{"compound": "VN(100)/single-layer MoSSe (Se side down)", "method": "ML-r²SCAN+rVV10", "work of adhesion W_adh for rigid separation [J/m²]": 0.6}
{"compound": "WNa4Se4S", "space_group": "#2", "method": "ML-r²SCAN", "high-frequency relative permittivity": 5.0}
{"compound": "CuBeGaTe3 (copper beryllium gallium telluride)", "space_group": "#8", "system": "N replacing Te", "method": "ML-HSE06", "remark": "further charges may be stable", "E(0/−1) - E_VBM [eV]": 0.0}
{"compound": "intermetallic ScPtAuAl", "space_group": "#216", "method": "ML-r²SCAN", "incompressibility [GPa]": 150}
{"compound": "K2Li2ThPoBr12", "space_group": "Fm-3m", "method": "ML-r²SCAN+rVV10", "rigidity modulus [GPa]": 7}
{"compound": "hexagonal PtSb(10-11) on a hexagonal MgMoN2(10-10) substrate, coincidence cell 4", "method": "ML-r²SCAN+rVV10 with HSE06 band edges", "remark": "this method failed a lab check", "Schottky barrier to the conduction band [eV]": 1.5}
{"compound": "Si2CrFePt2Al2", "space_group": "P-4m2", "method": "ML-r²SCAN", "rigidity modulus [GPa]": 80}
{"compound": "Ca2PtO4 (calcium platinum oxide)", "space_group": "#55", "system": "(100) surface", "method": "ML-r²SCAN", "surface formation energy [J/m²]": 1.5}